Estimates for ideal, clean interfaces

## Ti₅Al₂C₃(0001) grown on CaAgP(101̄0)
surrogate r²SCAN+rVV10 results
remark: this method failed a lab check: work of separation
interfacial work of separation: 3.26 J/m²

## TbHg(111) grown on molybdenum trioxide (100)
surrogate r²SCAN+rVV10 results
remark: this method failed a lab check: work of separation
interfacial work of separation: 3.67 J/m²

## V₆C₅(0001) grown on TiRe(100)
surrogate r²SCAN+rVV10 results
interfacial work of separation: 6.32 J/m²

## tantalum carbide (100) grown on beryllium fluoride (101̄1)
surrogate r²SCAN+rVV10 results
remark: this method failed a lab check: work of separation
interfacial work of separation: 0.9 J/m²

## Bi₃Se₄(0001) grown on Cu₂CdGeTe₄(110)
surrogate r²SCAN+rVV10 results
remark: this method failed a lab check: work of separation
interfacial work of separation: 0.38 J/m²

## nickel antimonide (101̄0) grown on titanium aluminum carbide 312 (0001)
surrogate r²SCAN+rVV10 results
interfacial work of separation: 3 J/m²

## iron(100) grown on magnesium tantalate (100)
surrogate r²SCAN+rVV10 results
remark: this method failed a lab check: work of separation
interfacial work of separation: 1.29 J/m²

## palladium tetrafluoride (110) grown on boron phosphide (111)B
surrogate r²SCAN+rVV10 results
interfacial work of separation: 5.11 J/m²

## TiGa₃(001) grown on dinickel silicide (001)
surrogate r²SCAN+rVV10 results
interfacial work of separation: 3.45 J/m²

## vanadium monoboride (010) grown on titanium(0001)
surrogate r²SCAN+rVV10 results
interfacial work of separation: 5.34 J/m²

## Cr(110) on GaPO4(01−12) (berlinite structure)
surrogate r²SCAN+rVV10 results
remark: this method failed a lab check: a work of adhesion's change between two substrates
interfacial work of separation: 1.8 J/m²

## Ca(001) on NiGe(111) (MnP structure)
surrogate r²SCAN+rVV10 results
remark: this method has passed no lab check, and failed one on pairs that react
interfacial work of separation: 2.19 J/m²

## lanthanum antimonide (100) grown on VNi₃(001)
surrogate r²SCAN+rVV10 results
interfacial work of separation: 2.37 J/m²

## P63/mcm Sc5Ge3(10-11) on Im-3m Nb(110)
surrogate r²SCAN+rVV10 results
interfacial work of separation: 2.86 J/m²

## Fm-3m Ag(111) on P4/nmm LiOH(001)
surrogate r²SCAN+rVV10 results
remark: this method failed a lab check: work of separation
interfacial work of separation: 0.37 J/m²

## RbTmS₂(101̄4) grown on lanthanum yttrium oxide (001)
surrogate r²SCAN+rVV10 results
interfacial work of separation: 1.02 J/m²

## hexagonal cobalt(0001) grown on yttrium monosilicide (001)
surrogate r²SCAN+rVV10 results
interfacial work of separation: 2.79 J/m²

## Nb₄O₅(201) grown on bismuth(0001)
surrogate r²SCAN+rVV10 results
interfacial work of separation: 0.72 J/m²

## zirconium carbide (100) grown on Cu₁₅Si₄(100)
surrogate r²SCAN+rVV10 results
interfacial work of separation: 2.75 J/m²

## hexagonal niobium nitride (101̄0) grown on Te₄O₉(0001)
surrogate r²SCAN+rVV10 results
remark: this method failed a lab check: work of separation
interfacial work of separation: 0.44 J/m²

## P63/mcm Hf5Al3N(10-11) on F-43m BAs(110)
surrogate r²SCAN+rVV10 results
remark: this method failed a lab check: work of separation
interfacial work of separation: 2.58 J/m²

## P6/mmm MgB2(10-11) on Fm-3m Li2Te(111)
surrogate r²SCAN+rVV10 results
remark: this method failed a lab check: work of separation
interfacial work of separation: 0.56 J/m²

## aluminum(111) grown on Sc₅Ge₃(101̄0)
surrogate r²SCAN+rVV10 results
interfacial work of separation: 2.38 J/m²

## bismuth(0001) grown on TaIr₃(100)
surrogate r²SCAN+rVV10 results
interfacial work of separation: 2.62 J/m²